Machine-learning estimates, not calculations

estimated r²SCAN+rVV10 gives Fm-3m Ir (111) on P-6m2 TaN (11-20) an ideal work of separation (W_sep) of 4.35 J/m^2.

estimated r²SCAN+rVV10 gives Fm-3m Ag (100) on R-3m KLaO2 (10-14) (remark: this method failed a lab check: work of separation) an ideal work of separation (W_sep) of 0.6 J/m^2.

estimated r²SCAN+rVV10 gives Fm-3m BaO (100) on Pnma SrHfO3 (001) an ideal work of separation (W_sep) of 0.63 J/m^2.

estimated r²SCAN+rVV10 predicts that Cmcm Hf3AlN (001) on P2_1/c MoO2 (100) has an ideal work of separation (W_sep) of 2.81 J/m^2.